Compound & Space group & System & Functional & Remark & Result \\
\hline
barium zirconium trisulfide & Cc, No. 9 & 300 K & ML-r²SCAN & - & lattice thermal conductivity κ$_{l}$ in the absence of isotopic disorder 0.95 W/m-K \\
NiSc$_{2}$Au$_{4}$Si & R$\bar{3}$m, No. 166 & - & ML-r²SCAN & - & estimated energy gap 0.00 eV \\
interface of InSb$_{0.4375}$P$_{0.5625}$ with GaAs, pseudomorphic on InAs$_{0.0625}$P$_{0.9375}$(001) & - & - & ML-HSE06+SOC & this method failed a lab check & band offset VBM(first layer) − VBM(second layer) 0.27 eV \\
GaAs/Hf$_{0.7}$Tb$_{0.3}$O$_{1.85}$ interface & - & - & ML-r2SCAN with hybrid band edges & a learned potential made the glass; this method failed a lab check; 4f levels left out & conduction band offset (CBO, the insulator minus the semiconductor) 2.07 eV \\
lanthanum gallium oxide & C2/c, No. 15 & - & ML-r²SCAN & - & electronic contribution to the dielectric constant 3.71 \\
gallia & R$\bar{3}$c, No. 167 & Ga diffusing interstitially, ion charge: 3, path: the easiest & ML-HSE06 on a learned potential's paths & - & migration energy barrier 1.59 eV \\
wolfram & Im$\bar{3}$m, No. 229 & Cu at infinite dilution & ML-r²SCAN & - & solution energy relative to the elemental solute 1.63 eV \\
interface of InP$_{0.125}$As$_{0.875}$ with InP, pseudomorphic on InP(110) & - & - & ML-HSE06+SOC & this method failed a lab check & band offset CBM(second layer) − CBM(first layer) 0.33 eV \\
Ti(0001)–single-layer InSe interface & - & - & ML-r2SCAN+rVV10 with HSE06 band edges & this method failed a lab check & n-type barrier height 0.99 eV \\
Cs$_{2}$PbF$_{6}$ & P$\bar{3}$m1, No. 164 & - & ML-r²SCAN & - & valence-band hole effective mass 16.6 m₀ \\
lithium metagermanate & Cmc2$_{1}$, No. 36 & Li-on-Ge antisite defect & ML-r2SCAN with HSE06 band edges & further charges may be stable & (0/−) thermodynamic transition level above the valence band edge 2.97 eV \\
Cu$_{0.36}$Ti$_{0.34}$Ta$_{0.07}$B$_{0.23}$ glass & - & - & ML-r²SCAN & a learned potential made the glass & formation energy -0.18 eV per atom \\
Zn3TeSe2 & P3m1 & - & ML-r²SCAN & without LO-TO splitting & top zone-centre optical mode 224 1/cm \\
Hf$_{3}$Ba$_{2}$Sn & Cmmm, No. 65 & - & ML-r²SCAN & - & Drude plasma frequency 2.43 eV \\
(20$\bar{1}$)-oriented Ca$_{2}$IrGa$_{2}$ surface & C2/m, No. 12 & - & ML-r²SCAN & - & γ$_{surf}$ 0.66 J/m² \\
HfSbPd6 & C2221 & - & ML-r²SCAN & - & modulus of rigidity (G) 56 GPa \\
interface of AgNbO$_{3}$ with YInO$_{3}$, pseudomorphic on NdScO$_{3}$(001) & - & - & an ML model of a dielectric-dependent hybrid+SOC & this method failed a lab check & band offset CBM(second layer) − CBM(first layer) 1.91 eV \\
AlBO$_{x}$N$_{y}$ glass (Al:B = 69:31, O:N = 88:12) & - & - & ML-r2SCAN+rVV10 & a learned potential made the glass & modulus of elasticity 135 GPa \\
Rh & Fm-3m & dilute W solute & ML-r²SCAN & - & solution energy relative to the elemental solute -1.14 eV \\
Cs$_{2}$KIrF$_{6}$ & Fm$\bar{3}$m, No. 225 & - & ML-HSE06 & - & estimated energy gap 4.76 eV \\
TaS$_{2}$–single-layer WSi$_{2}$N$_{4}$ interface & - & - & ML-r2SCAN+rVV10 & - & ideal work of separation (unrelaxed) 0.33 J/m² \\
YCo$_{3}$/4H-SiC(0001) Schottky junction & - & - & ML-r²SCAN & - & specific interface energy γ$_{i}$ 1.63 J/m² \\
CdGaAuO$_{4}$ & Imma, No. 74 & - & ML-r²SCAN & - & static dielectric constant ε$_{0}$ 10.8 \\
lutetium aluminum garnet & Ia$\bar{3}$d, No. 230 & Lu vacancy defect, at the chemical potential limit most favorable to the defect & ML-r2SCAN with HSE06 band edges & further charges may be stable & formation energy ΔE$_{f}$ with the Fermi level at the center of the bandgap 2.00 eV \\
SiBAlO$_{x}$N$_{y}$ glass (Si:B:Al = 74:18:8, O:N = 38:62) & - & - & ML-r2SCAN+rVV10 & a learned potential made the glass & volumetric mass density 2.71 g/cm³ \\
amorphous SiO$_{2}$/HfO$_{2}$ stack with a layer of cesium oxide at a cation areal density of 3.6×10¹⁴ cm⁻² & - & - & ML-r²SCAN & a learned potential made the glass; this method failed a lab check; the HfO2 is largely crystalline & V$_{t}$ shift -2.185 V \\
Ta3Ti2Ru15W5 & P-43m & - & ML-r²SCAN & - & bulk modulus B$_{0}$ 296 GPa \\
(110)-oriented Ni$_{2}$GaAl surface & Fm$\bar{3}$m, No. 225 & - & ML-BEEF-vdW, on RPBE's structures & - & BEEF-vdW-computed energy of adsorption for CO -1.11 eV \\
(11$\bar{2}$0)-oriented CaLaTmAl$_{2}$Au$_{5}$ surface & P$\bar{6}$2m, No. 189 & - & ML-r²SCAN & - & electron work function 3.70 eV \\
FeCo$_{2}$N$_{3}$ & P2$_{1}$/c, No. 14 & - & ML-r²SCAN & - & formation energy per atom 0.06 eV per atom \\
LiCa$_{3}$Ni$_{2}$N$_{3}$ & Cccm, No. 66 & O substituting for N & ML-r2SCAN with HSE06 band edges & further charges may be stable & (+/0) thermodynamic transition level above the valence band edge 1.04 eV \\
Ni$_{5}$Ga$_{3}$/β-Ga$_{2}$O$_{3}$(001) Schottky junction & - & - & ML-r2SCAN with HSE06 band edges & this method failed a lab check & n-type barrier height 0.98 eV \\